{"formula": "ZrScMoRh2W", "sg": "Cmmm", "xc": "ML-r2SCAN meta-GGA", "color coordinate L*": 81.0}
{"formula": "Sr3Ca3Al2Zn13Cr", "sg": "I4/m", "xc": "ML-r2SCAN meta-GGA", "color coordinate L*": 83.3}
{"formula": "Ti3FeAgPd15", "sg": "C2/c", "xc": "ML-r2SCAN meta-GGA", "color coordinate L*": 84.0}
{"formula": "Sr₂GeIrGa₆", "sg": "Fm3̄m", "xc": "ML-r2SCAN meta-GGA", "color coordinate L*": 78.2}
{"formula": "La₅Hf₃MgGa", "sg": "P4/mmm", "xc": "ML-r2SCAN meta-GGA", "color coordinate L*": 83.5}
{"formula": "Ba₂CrPd₃Sn₄", "sg": "P4̄m2", "xc": "ML-r2SCAN meta-GGA", "color coordinate L*": 77.0}
{"formula": "Sc4RuS8", "sg": "C2/m", "xc": "ML-r2SCAN meta-GGA", "color coordinate L*": 62.4}
{"formula": "Cs₂Y₂Cu₂B₃Pt₂", "sg": "P3̄m1", "xc": "ML-r2SCAN meta-GGA", "color coordinate L*": 70.2}
{"formula": "YHf₂MgGeB₆", "sg": "P3̄m1", "xc": "ML-r2SCAN meta-GGA", "color coordinate L*": 73.8}
{"formula": "Ba₂Ir₂Sn₂Si", "sg": "C2/m", "xc": "ML-r2SCAN meta-GGA", "color coordinate L*": 69.9}
{"formula": "SrW₅Si₃", "sg": "P4mm", "xc": "ML-r2SCAN meta-GGA", "color coordinate L*": 76.7}
{"formula": "La2FeNiC", "sg": "P4/mmm", "xc": "ML-r2SCAN meta-GGA", "color coordinate L*": 77.8}